- CaAl2O4 (monocalcium aluminate) [P2/c, No. 13]: ML-r2SCAN net magnetic moment 0.000 μB per atom
- Rb2UO2F4 [C2/m, No. 12]: ML-HSE06 predicted least direct gap 4.91 eV
- ScFe2Ni2SnPd [Fmm2]: ML-r2SCAN (remark: probably metallic, and in good metals electrons carry most of the heat) minimum lattice thermal conductivity 0.94 W/(m K)
- LaAu3 [R-3m, No. 166]: ML-r²SCAN+rVV10 Young's modulus 61 GPa